Machine-learning estimates, not calculations

Ni(001)/LaGaO3(010) (orthorhombic perovskite structure) interface by ML-r2SCAN+rVV10 (remark: this method failed a lab check: a work of adhesion's change between two substrates) → work of separation W_sep 2.42 J/m2
I4/mcm Pt3Ge(112) on P6/mmm ThNi2(10-11) by ML-r2SCAN+rVV10 → work of separation W_sep 3.9 J/m2
face-centered cubic Au(111) deposited on wolframite-type InNbO4(110) by ML-r2SCAN+rVV10 (remark: this method failed a lab check: work of separation) → work of separation W_sep 0.79 J/m2
Cr(110)/KTaO3(110) (cubic perovskite structure) interface by ML-r2SCAN+rVV10 (remark: this method failed a lab check: a work of adhesion's change between two substrates) → work of separation W_sep 1.89 J/m2
hcp Er(10-11) deposited on hexagonal GaN(10-10) by ML-r2SCAN+rVV10 (remark: this method failed a lab check: work of separation) → work of separation W_sep 3.24 J/m2
γ-Ni(100) deposited on cubic Ir3Ge7(100) by ML-r2SCAN+rVV10 → work of separation W_sep 3.56 J/m2
hexagonal Ta4AlC3(0001) deposited on wurtzite CuI(10-10) by ML-r2SCAN+rVV10 (remark: this method failed a lab check: work of separation) → work of separation W_sep 1.49 J/m2
Pt(111)/CaZrO3(001) (orthorhombic perovskite structure) interface by ML-r2SCAN+rVV10 (remark: this method failed a lab check: a work of adhesion's change between two substrates) → work of separation W_sep 1.41 J/m2
Sc(0001)/Si-terminated V3Si(111) (A15 structure) interface by ML-r2SCAN+rVV10 (remark: this method has passed no lab check, and failed one on pairs that react) → work of separation W_sep 3.57 J/m2
tetragonal Cr5B3(101) deposited on orthorhombic ScGe(001) by ML-r2SCAN+rVV10 → work of separation W_sep 3.67 J/m2
tetragonal WSi2(101) deposited on body-centered cubic Li(100) by ML-r2SCAN+rVV10 → work of separation W_sep 2.32 J/m2
Pm-3m HfRu(111) on P63/mmc Ti2AlC(0001) by ML-r2SCAN+rVV10 → work of separation W_sep 4.62 J/m2
cubic ZrN(100) deposited on face-centered cubic Ac(100) by ML-r2SCAN+rVV10 → work of separation W_sep 1.44 J/m2
α-Co2Si(001) deposited on cubic YbHg(100) by ML-r2SCAN+rVV10 → work of separation W_sep 3.19 J/m2
face-centered cubic Pd(111) deposited on trigonal Ag2F(10-10) by ML-r2SCAN+rVV10 → work of separation W_sep 1.84 J/m2
hexagonal CdSe(10-10) deposited on trigonal HfS2(0001) by ML-r2SCAN+rVV10 → work of separation W_sep 0.22 J/m2